Estimated by a model fitted to DFT

ML-HSE06 gives Nb substituting for Hf as a nearest neighbour of the Cu interstitial in monoclinic HfO2 a binding energy (Fermi level at the conduction band's bottom) of 0.2 eV.